Compound; Space group; Method; Remark; Result
monoclinic ordered Mg0.5Zn1.5Ni; P21/m, No. 11; ML-DFT (r2SCAN); -; ε″ (interband, 2 eV) 15.6
Pd(001) on Ti2N(110) (anti-rutile structure); -; ML-r2SCAN+rVV10; this method failed a lab check; Wad (capped at 2γ_metal) 4.22 J m⁻²
monoclinic CsSeO2Cl; P21/m, No. 11; ML-hybrid DFT (HSE06); -; estimated band-gap energy (incl. SOC) 3.25 eV
LaZnPS; R-3m; ML-r2SCAN+SOC; -; valence-band spin-splitting energy 0.00 meV
BiAuSn11Ge3O32; Fmm2; ML-hybrid DFT (HSE06); -; density 7.37 g/cm3
monoclinic Bi5Ga2In5; C2/m, No. 12; ML-r2SCAN+rVV10; -; R_min at the reflectivity dip 72.2 %
orthorhombic SnTiTb2O7; Imma, No. 74; ML-r2SCAN shifted to the HSE06 gap; -; refractive index n (λ = 589 nm) 2.10
CuPd5Zn2; I4/mmm; ML-DFT (r2SCAN); -; shear wave velocity 2.12 km s⁻¹
orthorhombic GaSnSr3Si2; Imm2, No. 44; ML-DFT (r2SCAN); -; ε″ (interband, 3 eV) 14.4
hexagonal NbCuTe2; P63/mmc, No. 194; ML-DFT (r2SCAN); -; elastic constant C13 47 GPa
rhombohedral CaMnC3N3; R-3m, No. 166; ML-DFT (r2SCAN); -; elastic constant C13 49 GPa
hexagonal FeLa2Mg; P63/mmc, No. 194; ML-DFT (r2SCAN); -; figure of merit ρ0λ 28.5 ×10⁻¹⁶ Ω m²